Machine-learning estimates, not calculations

At the estimated HSE06 level, Y on Hf's site next to interstitial O in monoclinic HfO2 (remark: shallow levels aren't counted) shows a (0/-1) level measured from the valence band maximum of 1.21 eV.